According to an ML model of a dielectric-dependent hybrid + SOC, the β-AlGaO<sub>3</sub>/β-Al<sub>1.5</sub>In<sub>0.25</sub>Ga<sub>0.25</sub>O<sub>3</sub> interface, pseudomorphic on β-Al<sub>0.25</sub>In<sub>0.25</sub>Ga<sub>1.5</sub>O<sub>3</sub>(010) (remark: this method failed a lab check) has an electron barrier from the first layer into the second of -0.09 eV.
At the ML-r2SCAN+rVV10 level, triclinic C<sub>7</sub>H<sub>5</sub>Br<sub>2</sub>NO<sub>2</sub> (space group P-1) shows a hole mass of 5.5 m_e.
According to ML-r2SCAN with hybrid band edges, amorphous Nb0.8Al0.2O2.3 on Si (remark: a learned potential made the glass; this method failed a lab check) has an electron barrier of 0.25 eV.
According to ML-r²SCAN, rhombohedral CuSr<sub>2</sub>O<sub>2</sub>Cl (space group R-3m) has a static dielectric constant of 7.2.
According to ML-r2SCAN+rVV10, orthorhombic Hg<sub>6</sub>UCe<sub>5</sub>Cs<sub>6</sub>S<sub>20</sub> (space group Pnma) has an estimated band gap of 0.48 eV.
At the ML-HSE06 + SOC level, the AlGaP (Al fraction 0.75)/InGaP (In fraction 0.25) interface, pseudomorphic on Al<sub>0.3125</sub>Ga<sub>0.6875</sub>P(001) (remark: this method failed a lab check) shows a hole barrier from the first layer into the second of -0.56 eV.
According to an ML model of the study of adsorption in HSE06+D4 (starting from r2SCAN+rVV10's structures), a (100)-oriented monoclinic Ti<sub>5</sub>N<sub>3</sub> surface (space group C2/m) has an adsorption energy of H by HSE06+D4 of -1.20 eV.
At the ML-HSE level, monoclinic MoTiIn<sub>2</sub>O<sub>8</sub> (space group P2) shows a static dielectric constant of 30.9.
At the ML-r²SCAN level, tetragonal LaZr<sub>7</sub>Bi<sub>3</sub>As<sub>2</sub>Pd<sub>3</sub> (space group P-42m) shows a formation energy of -0.83 eV/atom.
At the ML-r2SCAN+rVV10 with HSE06 band edges level, the tetragonal Ta<sub>3</sub>B<sub>2</sub>(100)/cubic CsBr(100) contact (remark: this method failed a lab check) shows an electron barrier of 1.44 eV.
According to ML-r²SCAN, rhombohedral ZrBeO<sub>3</sub> (space group R-3c) has a static dielectric constant of 23.6.
At the ML-r2SCAN+rVV10 level, the (100) surface of Zn2TiO4 (space group I-42m) (from the bulk band edges) shows an ionization potential of 7.87 eV.
According to ML-r2SCAN+rVV10, the Cu<sub>2</sub>As<sub>4</sub>S<sub>3</sub>Cl<sub>2</sub> bilayer (remark: this method failed a lab check) has a work of separation of 0.351 J/m².
At the ML-r²SCAN level, the (110) surface of MgHgSe2 (space group I-42d) shows an ionization potential of 6.13 eV.
According to ML-r²SCAN, tetragonal Mg<sub>4</sub>Mn<sub>5</sub> (space group I4/m) has a formation energy of 0.06 eV/atom.
According to ML-r2SCAN with HSE06 band edges, S on O's site in CO2 (space group Pbcn) (in the growth that favours it most) (remark: further charges may be stable) has a formation energy with Fermi level in mid gap of 1.44 eV.